- NiTl [P2_13], (1 0 0) facet: ML-r2SCAN work function 3.86 eV
- SGe4Rh3 [I4/mmm], (1 1 6) facet: ML-r²SCAN+rVV10 work function 4.73 eV